# Approximate values from a learned model for possibly hypothetical materials

When the (112) surface of ZrMn3Pt12 [P4/mmm] is calculated with ML-DFT (r2SCAN), the γ_surf is 1.9 J m⁻².